A fitted model's guesses for materials that may not exist:

When a neutral missing S atom (VS) in SrSc2Si2S8 (space group Fddd) (S-rich limit) is calculated with ML-r2SCAN+rVV10, the E_form is 2.70 eV.
When a neutral missing Cr atom (VCr) in AuCr2Te4 (space group Fd-3m) (Cr-rich limit) is calculated with ML-r2SCAN+rVV10, the E_form is 2.67 eV.
When a neutral missing Pt atom (VPt) in ScNiPtIn (space group F-43m) (Pt-rich limit) is calculated with ML-DFT-r2SCAN, the E_form is 1.68 eV.
We ran ML-r2SCAN+rVV10 on a neutral missing Ga atom (VGa) in Mg3Ga2As4 (space group C2/c) (Ga-rich limit) and found that its E_form is 2.30 eV.